ML estimates for known or invented materials (not simulated directly)

ML-r2SCAN+rVV10 with HSE06 band edges run on Cmcm zirconium disilicide (010) on top of R-3m GST124(0001) (remark: this method failed a lab check) finished: n-type SBH = -0.2 eV
ML-r2SCAN+rVV10 with HSE06 band edges run on Pnma titanium monosilicide (001) on top of R-3 barium hexafluorostannate (01-12) (remark: this method failed a lab check) finished: n-type SBH = 0.8 eV
ML-r2SCAN+rVV10 with HSE06 band edges run on Pm-3m TiRu(100) on top of Pnma germanium monosulfide (100) (remark: this method failed a lab check) finished: n-type SBH = 0.6 eV
ML-r2SCAN+rVV10 with HSE06 band edges run on Fm-3m aluminum(100) on top of Pnma Ca3GeO(010) (remark: this method failed a lab check) finished: n-type SBH = 0.9 eV
ML-r2SCAN+rVV10 with HSE06 band edges run on Pm-3m ScPt(110) on top of R-3m boron(01-12), coincidence cell 4 (remark: this method failed a lab check) finished: n-type SBH = 1.4 eV
ML-r2SCAN+rVV10 with HSE06 band edges run on Fm-3m Ag(110) on Fm-3m PbS(100) (remark: this method failed a lab check) finished: n-type SBH = -0.2 eV
ML-r2SCAN+rVV10 with HSE06 band edges run on Fm-3m aluminum(110) on top of Pnma lanthanum yttrium oxide (100) (remark: this method failed a lab check) finished: n-type SBH = 2.3 eV
ML-r2SCAN+rVV10 with HSE06 band edges run on C2/m Ta2Te3(20-1) on top of I-42m Cu2ZnSiTe4(001) (remark: this method failed a lab check) finished: n-type SBH = 0.8 eV